Estimates, from a fitted model

Table. ML-estimated direct gap [eV].
ErTa4H3O12 is 4.73
SrLu2C4N8 is 4.53
SrTmCuS3 is 2.72
Ba3InBi3Te9 is 0.70
BaRhO2 is 1.11
Tl0.8Ag0.2Se (#140) is 0.82
HfO3 is 5.26
As3LiMg4 is 2.11